Neural-network predictions (not first-principles results):

Si channel with a Ba0.7Al0.3O1.15 dielectric | ML-r2SCAN with hybrid band edges (remark: a learned potential made the glass; this method failed a lab check) | electron barrier from Si into Ba0.7Al0.3O1.15 1.37 eV
4H-SiC channel with a Ti0.6Al0.4O1.54N0.17 dielectric | ML-r2SCAN with hybrid band edges (remark: a learned potential made the glass; this method failed a lab check) | electron barrier from 4H-SiC into Ti0.6Al0.4O1.54N0.17 -0.33 eV
InSb channel with a La0.7Er0.3O1.5 dielectric | ML-r2SCAN with hybrid band edges (remark: a learned potential made the glass; this method failed a lab check; 4f levels left out) | electron barrier from InSb into La0.7Er0.3O1.5 3.15 eV
GaN channel with a Pr2Zr2O7 dielectric | ML-r2SCAN with hybrid band edges (remark: a learned potential made the glass; this method failed a lab check; 4f levels left out) | electron barrier from GaN into Pr2Zr2O7 1.57 eV
1L-WS2 channel with a Ga0.8In0.2O1.5 dielectric | ML-r2SCAN with hybrid band edges (remark: a learned potential made the glass; this method failed a lab check) | electron barrier from WS2 into Ga0.8In0.2O1.5 -0.69 eV
amorphous P0.9Be0.1O2.35 on SiGe3 | ML-r2SCAN with hybrid band edges (remark: a learned potential made the glass; this method failed a lab check) | electron barrier from SiGe3 into P0.9Be0.1O2.35 4.28 eV
InGaSb2 channel with an Al0.8Hf0.2O1.6 dielectric | ML-r2SCAN with hybrid band edges (remark: a learned potential made the glass; this method failed a lab check) | electron barrier from InGaSb2 into Al0.8Hf0.2O1.6 3.18 eV
GaN channel with a Sc0.7Pr0.3O1.5 dielectric | ML-r2SCAN with hybrid band edges (remark: a learned potential made the glass; this method failed a lab check; 4f levels left out) | electron barrier from GaN into Sc0.7Pr0.3O1.5 1.65 eV